Estimated by a model fitted to DFT

1. alpha-Al2O3 [R-3c], La on Al's site next to Li on Al's site: estimated HSE06 binding energy of the complex (Fermi energy at the conduction band edge, energy cost of separating the pair) 0.29 eV
2. zinc-blende gallium(III) arsenide, pair made of interstitial Na and a La dopant on a Ga site (Naᵢ–La_Ga): ML-predicted HSE06 binding energy of the complex (La_Ga⁰ + Naᵢ⁺ -> (La_Ga–Naᵢ)⁺, energy cost of separating the pair) 0.15 eV
3. rhombohedral lithium tantalate [R3c, no. 161], diffusion of the N_O-V_O complex, singly negative: ML-predicted HSE06 migration barrier 3.49 eV
4. hexagonal La2O3 [P-3m1], Fe on La's site next to a vacancy of O: estimated HSE06 (remark: shallow levels aren't counted) ε(2+/+) − E_v 2.44 eV
5. hexagonal boron nitride, pair made of a Cl dopant on a N site and a B-on-N antisite defect (Cl_N–B_N): ML-estimated HSE06 binding energy of the complex (neutral pair from neutral constituents, energy cost of separating the pair) 3.56 eV
6. low quartz (silicon dioxide), pair made of an O-on-Si antisite defect and an Al dopant on a Si site (O_Si–Al_Si): ML-predicted HSE06 binding energy of the complex (Al_Si⁻ + O_Si⁻ -> (Al_Si–O_Si)²⁻, energy cost of separating the pair) -0.11 eV
7. diamond-cubic Ge [Fd-3m], Te on Ge's site next to interstitial O: ML-HSE06 binding energy of the complex (Te_Ge²⁺ + Oᵢ⁰ -> (Te_Ge–Oᵢ)²⁺, energy cost of separating the pair) 0.11 eV
8. 4H-silicon carbide, pair made of a Re dopant on a Si site and an In dopant on a Si site (Re_Si–In_Si): surrogate HSE06 binding energy of the complex (neutral pair from neutral constituents, energy cost of separating the pair) 2.09 eV
9. orthorhombic yttrium trifluoride [Pnma, no. 62], interstitial Pd diffusion, net charge 0: surrogate HSE06 migration barrier 0.75 eV
10. diamond-cubic silicon [Fd3̄m, no. 227], diffusion of the Y_Si-V_Si complex, doubly negative: surrogate HSE06 migration barrier 2.56 eV
11. wurtzite GaN [P63mc], Ca on Ga's site next to Y on Ga's site: ML-predicted HSE06 (remark: shallow levels aren't counted) ε(0/-) − E_v 0.55 eV
12. tetragonal zirconium oxide [P4₂/nmc, no. 137], diffusion of the In_Zr-V_Zr complex, net charge -5: ML-r2SCAN migration barrier 2.72 eV
13. β-Ga2O3 [C2/m], F on O's site next to Sr on Ga's site: ML-estimated HSE06 binding energy of the complex (F_O⁺ + Sr_Ga⁰ -> (F_O–Sr_Ga)⁺, energy cost of separating the pair) 0.63 eV
14. ferroelectric orthorhombic hafnium dioxide, pair made of a Hf vacancy and an Y dopant on a Hf site (V_Hf–Y_Hf): ML-HSE06 binding energy of the complex (Y_Hf⁻ + V_Hf⁰ -> (Y_Hf–V_Hf)⁻, energy cost of separating the pair) 0.37 eV
15. bixbyite yttrium(III) oxide, pair made of a Te dopant on an O site and a Sc dopant on an Y site (Te_O–Sc_Y): ML-HSE06 (remark: shallow levels aren't counted) E_c − ε(0/-) 0.33 eV
16. beta-silicon nitride, pair made of a Zr dopant on a Si site and a P dopant on a Si site (Zr_Si–P_Si): ML-HSE06 binding energy of the complex (Fermi energy at mid-gap, energy cost of separating the pair) 0.28 eV
17. wurtzite zinc(II) oxide [P6₃mc, no. 186], pair made of a P dopant on an O site and a Ga dopant on a Zn site (P_O–Ga_Zn): surrogate HSE06 binding energy of the complex (Ga_Zn⁺ + P_O⁺ -> (Ga_Zn–P_O)²⁺, energy cost of separating the pair) -0.54 eV
18. ceria (cerium(IV) oxide), pair made of interstitial Cr and interstitial Cl (Crᵢ–Clᵢ): surrogate HSE06 binding energy of the complex (Fermi energy at mid-gap, energy cost of separating the pair) 0.08 eV
19. diamond (carbon), pair made of substitutional S and substitutional In (S_C–In_C): ML-estimated HSE06 (remark: shallow levels aren't counted) ε(+/0) − E_v 3.89 eV
20. 2H-tungsten diselenide, pair made of interstitial Li and a Mo dopant on a W site (Liᵢ–Mo_W): estimated HSE06 binding energy of the complex (Mo_W⁰ + Liᵢ⁺ -> (Mo_W–Liᵢ)⁺, energy cost of separating the pair) -0.12 eV
21. zinc-blende cadmium telluride [F4̄3m, no. 216], interstitial Pt diffusion, net charge 0: ML-estimated r2SCAN migration barrier 0.58 eV
22. HfSiO4 [I41/amd], Mg on Si's site next to Ti on Hf's site: estimated HSE06 (remark: shallow levels aren't counted) ε(0/-) − E_v 1.5 eV
23. wurtzite aluminum nitride, pair made of interstitial Mn and a Ga dopant on an Al site (Mnᵢ–Ga_Al): surrogate HSE06 (remark: shallow levels aren't counted) ε(+/0) − E_v 3.25 eV
24. 2H-WS2 [P63/mmc], interstitial K next to interstitial Mn: ML-HSE06 binding energy of the complex (neutral pair from neutral constituents, energy cost of separating the pair) 0.14 eV
25. periclase (magnesia), pair made of a Sc dopant on a Mg site and a Re dopant on a Mg site (Sc_Mg–Re_Mg): ML-HSE06 binding energy of the complex (Re_Mg²⁺ + Sc_Mg⁺ -> (Re_Mg–Sc_Mg)³⁺, energy cost of separating the pair) -0.76 eV
26. zinc-blende gallium(III) phosphide [F4̄3m, no. 216], interstitial Au diffusion, singly negative: estimated HSE06 migration barrier 0.73 eV
27. zinc-blende indium(III) phosphide [F4̄3m, no. 216], interstitial vanadium diffusion, net charge +5: ML-estimated r2SCAN migration barrier 2.24 eV
28. HZO [Pc, no. 7], pair made of an O-on-Hf antisite defect and a La dopant on a Zr site (O_Hf–La_Zr), long-range-ordered alloy: estimated HSE06 binding energy of the complex (neutral pair from neutral constituents, energy cost of separating the pair) 1.75 eV
29. fluorite-type calcium fluoride [Fm3̄m, no. 225], diffusion of the Ge_Ca-V_Ca complex, doubly negative: surrogate r2SCAN migration barrier 1.77 eV
30. zinc-blende SiGe [F4̄3m, no. 216], pair made of interstitial O and interstitial Na (Oᵢ–Naᵢ), long-range-ordered alloy: ML-HSE06 binding energy of the complex (neutral pair from neutral constituents, energy cost of separating the pair) 0.33 eV
31. rutile stannic oxide, pair made of interstitial Ni and an As dopant on an O site (Niᵢ–As_O): surrogate HSE06 binding energy of the complex (Fermi energy at the conduction band edge, energy cost of separating the pair) 0.82 eV
32. rutile titania [P4₂/mnm, no. 136], pair made of a Se dopant on an O site and a Se dopant on an O site (Se_O–Se_O): ML-HSE06 (remark: shallow levels aren't counted) E_c − ε(6+/4+) 2.67 eV